crystal	theory	remark	result
amorphous Fe71B18Ca11 oxide	ML-DFT (r2SCAN)	a learned potential made the glass	total dielectric constant (electronic + ionic) 12
non-crystalline Sn0.35In0.27Ge0.23Zn0.15Ox	ML-r2SCAN+rVV10	a learned potential made the glass	formation energy -1.7 eV atom⁻¹